A fitted model's guesses for materials that may not exist.

Calculations on CaIr2P [#141] with ML-r2SCAN yield an ε″ (interband, 0.75 eV) of 26.4.